Properties predicted by machine learning for possibly hypothetical materials

With ML-DFT (r2SCAN), we obtain for Mn8MoSc3 (R3m, no. 160) a R(550 nm) of 53.4 %.

Calculations on AuRhBa2Sb2 (P-6m2, no. 187) with ML-r2SCAN+rVV10 yield a R(550 nm) of 40.2 %.

Calculations on Al2InPt8 (C2/m, no. 12) with ML-DFT (r2SCAN) yield a R(550 nm) of 59.7 %.

Calculations on In9Zn2Se6 (P-62m, no. 189) with ML-DFT (r2SCAN) yield a R(550 nm) of 48.1 %.

With ML-DFT (r2SCAN), we obtain for GaTi5V6 (Immm, no. 71) a R(550 nm) of 49.9 %.

With ML-DFT (r2SCAN), we obtain for VRuS2 (P63/mmc) a R(550 nm) of 52.9 %.

Calculations on PdMgCd2O6 (P3m1, no. 156) with ML-DFT (r2SCAN) yield a R(550 nm) of 18.2 %.

With ML-DFT (r2SCAN), we obtain for Ga2Pd2ScLa (P-3m1, no. 164) a R(550 nm) of 46.2 %.

Calculations on Rh2TaAl (P4/mmm, no. 123) with ML-DFT (r2SCAN) yield a R(550 nm) of 54.8 %.

With ML-DFT (r2SCAN), we obtain for V2As3Fe2 (R-3m, no. 166) a R(550 nm) of 49.7 %.

Calculations on Au2AgNiBa8 (P2/m, no. 10) with ML-DFT (r2SCAN) yield a R(550 nm) of 58.0 %.

With ML-DFT (r2SCAN), we obtain for ZrPd2Al5 (I4/mmm) a R(550 nm) of 54.9 %.